Estimates, from a fitted model

The ML-estimated specific resistance of Ta3Co is 29 μΩ cm (room temperature).
Ti0.31V0.69C is associated with an ML-estimated Young's modulus of 440 GPa.
Ni$_3$V$_2$S$_8$'s room-temperature ML-estimated bulk modulus B is 45.2 GPa.
Worth remembering: MgSb has an ML-estimated highest phonon frequency of 244 cm-1.
Nominal ML-estimated energy of formation of Ho$_4$SrO$_7$: -3.8 eV/atom
The ML-estimated band gap E_g of Sb$_{0.1}$Bi$_{1.9}$S$_3$ lies near 1.6 eV.
Here, FTaN2 has an ML-estimated band gap E_g of 2.01 eV.
"YCF (C2/m, #12)","ML-estimated bulk modulus","80 GPa"